# Surrogate-model predictions for known or invented materials (not simulated directly)

## ZrSnSe₂ [R-3m, No. 166], neutral v(Sn) defect, Sn-rich conditions
ML-r²SCAN+rVV10 results
energy of formation: 0.07 eV